Estimates for ideal, clean interfaces

formula, functional, remark, work of separation [J/m²]
Bi(0001) deposited on KCl(110), estimated r2SCAN+rVV10, this method failed a lab check: a work of adhesion's change between two substrates, 0.2
Pm-3m TaIr3(100) on I4/mmm TiH2(101), estimated r2SCAN+rVV10, -, 4.1
V3Sn(100) (Pm-3n) deposited on Pt2Ge3(201) (Pnma), estimated r2SCAN+rVV10, -, 3.2
Pt2Si(101) (I4/mmm) deposited on As2Te3(001) (C2/m), estimated r2SCAN+rVV10, this method failed a lab check: work of separation, 1.1
CaTi2O4(001) (Cmcm) deposited on Ta2Se(001) (P4/nmm), estimated r2SCAN+rVV10, -, 1
Rh2P(100) (Fm-3m) deposited on HfRu(111) (Pm-3m), estimated r2SCAN+rVV10, -, 4.8
HoRh(110) (Pm-3m) deposited on MoO2(10-1) (P21/c), estimated r2SCAN+rVV10, -, 2.8
YZn(110) (Pm-3m) deposited on ScPt(110) (Pm-3m), estimated r2SCAN+rVV10, -, 2.3
NiS(11-20) (R3m) deposited on CoGe2(110) (Cmce), estimated r2SCAN+rVV10, -, 2.1
Sm(0001) (P63/mmc) deposited on PrCuS2(001) (P21/c), estimated r2SCAN+rVV10, this method failed a lab check: work of separation, 2.3
TiSb2(101) (I4/mcm) deposited on Pt2Ge(10-10) (P-62m), estimated r2SCAN+rVV10, -, 2.5
CsN3(110) (I4/mcm) deposited on SnSe2(0001) (P-3m1), estimated r2SCAN+rVV10, -, 0.1
Hf3Si2(100) (P4/mbm) deposited on Pd3Te2(010) (Cmcm), estimated r2SCAN+rVV10, -, 3.4
Zn(0001) on NiGe(111) (MnP structure), estimated r2SCAN+rVV10, "this method has passed no lab check, and failed one on pairs that react", 1.4
Pm-3n Mo3Ga(111) on Fd-3m LaMg2(111), estimated r2SCAN+rVV10, -, 3
PdSb2(100) (Pa-3) deposited on LaZn5(0001) (P6/mmm), estimated r2SCAN+rVV10, -, 1.8
Pm-3m PrCd(111) on P21/m Pt6Si5(001), estimated r2SCAN+rVV10, -, 3.1
BaAg2(011) (Imma) deposited on Mg2Ge(110) (Fm-3m), estimated r2SCAN+rVV10, this method failed a lab check: work of separation, 1.1
TiO2(100) (P42/mnm) deposited on KLaO2(0001) (R-3m), estimated r2SCAN+rVV10, -, 0.4
YPt3(100) (Pm-3m) deposited on Cu3Al(021) (Pmmn), estimated r2SCAN+rVV10, -, 3.8
Ni3Si(110) (Pm-3m) deposited on Fe2B(101) (I4/mcm), estimated r2SCAN+rVV10, -, 5.3
Pt(110) (Fm-3m) deposited on Nb2Se(100) (C2/m), estimated r2SCAN+rVV10, -, 3.4
PbS(100) (Fm-3m) deposited on SrSnO3(101) (Pnma), estimated r2SCAN+rVV10, -, 1.6
ScN(100) (Fm-3m) deposited on InSb(100) (F-43m), estimated r2SCAN+rVV10, -, 0.8